Values estimated by a neural network for real and hypothetical materials (not calculations):

Task: estimate the ML-r2SCAN+rVV10 result for amorphous Si24Ti22S54 (remark: a learned potential made the glass).
Answer: ρ 2.59 g/cm3